Surrogate-model predictions

formula  method  work of separation [J/m²]
Cmcm HfSi2(001) on P6/mmm SrAg5(10-10)  ML-r2SCAN+rVV10  1.85
TiGe$_{2}$(010)/Pt(111) interface  ML-r2SCAN+rVV10  3.75